Surrogate-model predictions

[ML-r2SCAN+rVV10] Ta₂N(10-10)/Fe₄N(110): work of separation (WoS) = 4.2 J m⁻²
[ML-r2SCAN+rVV10] SrMg(100)/Mn₅Ge₃(10-10): work of separation (WoS) = 2.04 J m⁻²